Neural-network predictions for real and hypothetical materials (not simulated directly):

When HfMoO₅ in No. 54 is calculated with ML-r²SCAN+U, the K_0 is 73 GPa. When Ni₂CoS₆ in No. 12 is calculated with ML-r²SCAN+rVV10, the K_0 is 58 GPa. We ran ML-DFT-r2SCAN on CaNbF6 in Cm and found that its K_0 is 19.4 GPa. When La₆SeS₁₂ in No. 148 is calculated with ML-DFT-r2SCAN, the K_0 is 59 GPa. We ran ML-DFT-r2SCAN on Ti₁₉Bi₁₂Ir₃S₄₄ in No. 46 and found that its K_0 is 58 GPa. We ran ML-DFT-r2SCAN on C₁₂H₁₈N₈O₂ in No. 2 and found that its K_0 is 14.4 GPa. When Li₃Sb₃AsSe₃S₅ in No. 2 is calculated with ML-r²SCAN+rVV10, the K_0 is 23.7 GPa. When CsNpTaO₆ in No. 74 is calculated with ML-DFT-r2SCAN, the K_0 is 114 GPa. We ran ML-DFT-r2SCAN on Ca3Sc4O9 in P42/m and found that its K_0 is 144 GPa. When ZrCoNiSn in F-43m is calculated with ML-DFT-r2SCAN, the K_0 is 152 GPa. When Cd₃GaSi₃P₇ in No. 2 is calculated with ML-DFT-r2SCAN, the K_0 is 81 GPa. When La₈Sb₃As₃O₈ in No. 38 is calculated with ML-DFT-PBEsol, the K_0 is 75 GPa. We ran ML-DFT-r2SCAN on CsSF5 in Pnma and found that its K_0 is 12.9 GPa. When WOsPt2 in Pmmn is calculated with ML-DFT-r2SCAN, the K_0 is 333 GPa. We ran ML-DFT-r2SCAN on NaHgPO₄ in No. 63 and found that its K_0 is 80 GPa. When K₄NaPu₃O₁₂ in No. 148 is calculated with ML-DFT-r2SCAN, the K_0 is 62 GPa.